Estimates, from a fitted model

# ML-estimated Debye temperature Θ_D [K]; ML-estimated elastic modulus E [GPa]; ML-estimated total thermal conductivity [W/m·K]; ML-estimated atomic volume Ω [Å³]
GdSrNiO4 408 160 4.8 12.68
Sr2CuTe0.65W0.35O6 398 150 2.3 12.48
CuIn0.56Al0.44Se2 242 66 2.6 23.0
Sn0.65Co0.35O2 500 220 13 11.05
LaCoC2 [Amm2, orthorhombic] 447 180 5.8 13.83
EuAlIn3AgSb5 182 51 1.0 29.2
SiB2Ru5 439 320 14 11.53
Zr5Ge2.69Ru0.31 343 200 10 19.44